Estimated by a model fitted to DFT

surrogate r²SCAN+rVV10 gives P-62m Pt2Ge(11-21) on Pnna BiNbO4(100) (remark: this method failed a lab check: work of separation) a separation work of 1.13 J/m^2. surrogate r²SCAN+rVV10 gives a R-3m CaCN2(01-12)/R-3m LiCoO2(10-14) stack a separation work of 1.1 J/m^2. surrogate r²SCAN+rVV10 gives an I-4 Ni3P(110)/P-6m2 LiPd(10-10) stack a separation work of 2.91 J/m^2. surrogate r²SCAN+rVV10 gives Pm-3m HfRu(111) on Fm-3m CaS(100) (remark: this method failed a lab check: work of separation) a separation work of 1.67 J/m^2. surrogate r²SCAN+rVV10 predicts that an I4/m Ta4N5(100)/Im-3m Li(100) stack has a separation work of 2.53 J/m^2. surrogate r²SCAN+rVV10 gives Fd-3m ScNi2(100) on I4/mmm HfH2(112) a separation work of 3.76 J/m^2. surrogate r²SCAN+rVV10 gives a Pbam Ti9Se2(100)/P63/mmc Be(10-10) stack a separation work of 4 J/m^2. surrogate r²SCAN+rVV10 gives a P63/mmc Na3As(0001)/F-43m InAs(100) stack a separation work of 1 J/m^2. surrogate r²SCAN+rVV10 gives an I222 Ag2BaSnS4(010)/P2/c GdTaO4(010) stack a separation work of 0.52 J/m^2. surrogate r²SCAN+rVV10 predicts that R-3 NaBiO3(0001) on P42/mnm MnF2(101) has a separation work of 0.44 J/m^2. surrogate r²SCAN+rVV10 gives P4/mmm CoPt(001) on Pnnm InS(100) (remark: this method failed a lab check: work of separation) a separation work of 2.74 J/m^2. surrogate r²SCAN+rVV10 gives a Fd-3m CoCr2O4(110)/F-43m AlAs(110) stack a separation work of 1.91 J/m^2.